Predictions of a model fitted to DFT (not calculations).

ML-RPBE run on CaRh5O8 [P-6m2], (11-22) surface finished: adsorption energy of H by RPBE = -0.82 eV
ML-r2SCAN meta-GGA run on NbWIr2 [P4/mmm, tetragonal] finished: shear modulus = 159 GPa
ML-r2SCAN meta-GGA run on MoHf gate on amorphous Al2O3 (remark: a learned potential made the glass; this method failed a lab check) finished: effective work function = 3.74 eV
an ML model of the study of adsorption in HSE06 (starting from r2SCAN's structures) run on Fe13Co3Mo3Ru [P3m1], (11-20) surface finished: adsorption energy of H by HSE06 = -0.89 eV
ML-HSE06+SOC run on GaSb–GaSb0.8125As0.1875 heterointerface (substrate: GaAs(001)) (remark: this method failed a lab check) finished: hole barrier from the first layer into the second = 0.17 eV
ML-r2SCAN+rVV10 with HSE06 band edges run on Cd(0001)–monolayer MoSe2 interface (remark: this method failed a lab check) finished: electron barrier = 0.38 eV
ML-r2SCAN meta-GGA run on Al dissolved in Au at 600 K finished: free energy of segregation to grain boundaries = -0.29 eV
ML-r2SCAN+rVV10 with HSE06 band edges run on BiOF(001) deposited on PtF4(110) finished: valence offset (film less substrate) = 0.64 eV
ML-r2SCAN+rVV10 run on Hf(0001) in contact with monoclinic tungsten trioxide-type WO3(010) (remark: this method failed a lab check) finished: work of separation = 3.61 J/m²
ML-r2SCAN with HSE06's shift run on a-Ga25Ag17Se58 (remark: a learned potential made the glass; this method failed a lab check) finished: estimated Tauc gap = 1.33 eV
ML-HSE06+SOC run on Sn0.125Si0.875–In0.0625Al0.9375As0.1875P0.8125 heterointerface (substrate: Ge(001)) (remark: this method failed a lab check) finished: electron barrier from the first layer into the second = 0.11 eV
ML-r2SCAN with HSE06's shift run on amorphous Zr39S61 (remark: a learned potential made the glass; this method failed a lab check) finished: estimated Tauc gap = 2.75 eV
ML-r2SCAN+rVV10 run on Sn(100)–monolayer GeSe interface finished: unrelaxed work of separation = 0.52 J/m²
ML-HSE06 hybrid DFT run on RbLiBeB5H4 [Cmcm] finished: estimated band gap = 3.72 eV
ML-r2SCAN meta-GGA run on a-(SiO2)0.773(Al2O3)0.129(B2O3)0.098 (remark: a learned potential made the glass) finished: static dielectric constant = 4.23
ML-DD-r2SCANH with spin-orbit coupling run on BaSr3Ca3MnO8 [R-3m, rhombohedral] finished: estimated band gap = 4.70 eV